Estimates for ideal, clean interfaces

* magnesium orthogermanate (110)/rubidium telluride (110) junction: ML-predicted r2SCAN+rVV10 separation work 1.2 J/m²
* molybdenum mononitride (112̄0)/lanthanum fluorosulfide (001) junction: ML-predicted r2SCAN+rVV10 (remark: this method failed a lab check: work of separation) separation work 1.34 J/m²
* zirconium dihydride (112)/tin(100) junction: ML-predicted r2SCAN+rVV10 separation work 1.89 J/m²
* SrAg₅(101̄0)/samarium(0001) junction: ML-predicted r2SCAN+rVV10 separation work 2.05 J/m²
* copper gallium sulfide (110)/rubidium sulfide (110) junction: ML-predicted r2SCAN+rVV10 separation work 0.85 J/m²
* beryllium aluminate (100)/AlInN₂(010) [wurtzite (10-10)] junction: ML-predicted r2SCAN+rVV10 separation work 2.84 J/m²
* lanthanum monoselenide (100)/arsenic(0001) junction: ML-predicted r2SCAN+rVV10 separation work 0.9 J/m²
* vanadium monoboride (010)/NaInSe₂(011̄2) junction: ML-predicted r2SCAN+rVV10 (remark: this method failed a lab check: work of separation) separation work 2.15 J/m²